Values estimated by a neural network for real and hypothetical materials (not simulated directly).

Calculations on Y4PdC2Te (space group P-6m2) with ML-r2SCAN meta-GGA yield a reflectance dip wavelength of 463 nm.
Calculations on La12Cr2PS3N6 (space group P-1) with ML-r²SCAN+rVV10 yield a C44 of 50.7 GPa.